Estimates for ideal, clean interfaces

formula; functional; remark; result
tetragonal Co2B(211) deposited on trigonal HfS2(0001); surrogate r2SCAN+rVV10; this method failed a lab check: work of separation; ideal work of separation (W_sep) 0.86 J/m²
cubic TaIr3(100) deposited on cubic GaAs(100); surrogate r2SCAN+rVV10; this method failed a lab check: work of separation; ideal work of separation (W_sep) 3.86 J/m²
La(001) bonded to Ga-terminated Ti2GaC(0001); surrogate r2SCAN+rVV10; this method has passed no lab check, and failed one on pairs that react; separation work 2.42 J/m²
cubic Fe3Al(100) deposited on tetragonal ZnIn2Se4(100); surrogate r2SCAN+rVV10; this method failed a lab check: work of separation; ideal work of separation (W_sep) 1.74 J/m²
cubic CaO(100) deposited on cubic K3OI(100); surrogate r2SCAN+rVV10; -; ideal work of separation (W_sep) 0.52 J/m²
GaSe(0001) [P63/mmc] deposited on orthorhombic PtO2(010); surrogate r2SCAN+rVV10; -; ideal work of separation (W_sep) 0.4 J/m²
Im-3m W(110) on R-3m Ca2AsI(10-14); surrogate r2SCAN+rVV10; this method failed a lab check: work of separation; ideal work of separation (W_sep) 1.46 J/m²
cubic Xe(110) deposited on hexagonal WS2(0001); surrogate r2SCAN+rVV10; -; ideal work of separation (W_sep) 0.12 J/m²
rhombohedral LaAlO3(11-20) deposited on rhombohedral CuInO2(01-12); surrogate r2SCAN+rVV10; -; ideal work of separation (W_sep) 1.24 J/m²
rhombohedral NaInS2(10-14) deposited on cubic NaCl(100); surrogate r2SCAN+rVV10; -; ideal work of separation (W_sep) 0.61 J/m²
Fm-3m RbCl(100) on Fm-3m Cs2PbCl6(100); surrogate r2SCAN+rVV10; -; ideal work of separation (W_sep) 0.15 J/m²
Ga(010) on V-ended SrVO3(001) (cubic perovskite structure); surrogate r2SCAN+rVV10; this method has passed no lab check, and failed one on pairs that react; separation work 0.9 J/m²
Fd-3m YNi2(111) on Pm-3m YB6(111); surrogate r2SCAN+rVV10; -; ideal work of separation (W_sep) 2.61 J/m²
hexagonal Sc5Si3(0001) deposited on tetragonal Ga2Te5(100); surrogate r2SCAN+rVV10; this method failed a lab check: work of separation; ideal work of separation (W_sep) 2.35 J/m²
cubic YIr2(110) deposited on cubic KBr(110); surrogate r2SCAN+rVV10; this method failed a lab check: work of separation; ideal work of separation (W_sep) 0.74 J/m²
Ni(001) bonded to Si-terminated CoSi(111); surrogate r2SCAN+rVV10; this method has passed no lab check, and failed one on pairs that react; separation work 4.32 J/m²
hexagonal Tb(0001) deposited on cubic NdCd(111); surrogate r2SCAN+rVV10; -; ideal work of separation (W_sep) 2.34 J/m²
P63/mmc Hf3Al3C5(0001) on Fd-3m YNi2(111); surrogate r2SCAN+rVV10; -; ideal work of separation (W_sep) 2.91 J/m²
tetragonal YVO4(100) deposited on cubic GeTe(111); surrogate r2SCAN+rVV10; -; ideal work of separation (W_sep) 0.38 J/m²
Cmcm HfSi2(010) on C2/m MgV2O6(001); surrogate r2SCAN+rVV10; this method failed a lab check: work of separation; ideal work of separation (W_sep) 2.13 J/m²
rhombohedral Bi(0001) deposited on orthorhombic NbB(111); surrogate r2SCAN+rVV10; -; ideal work of separation (W_sep) 1.55 J/m²
cubic NiAl(111) deposited on cubic K2Pt(111); surrogate r2SCAN+rVV10; this method failed a lab check: work of separation; ideal work of separation (W_sep) 1.7 J/m²
P3121 AlAsO4(10-12) on R-3c TeO3(01-12); surrogate r2SCAN+rVV10; -; ideal work of separation (W_sep) 1.76 J/m²
hexagonal Mg(0001) deposited on orthorhombic CrB(010); surrogate r2SCAN+rVV10; -; ideal work of separation (W_sep) 3.2 J/m²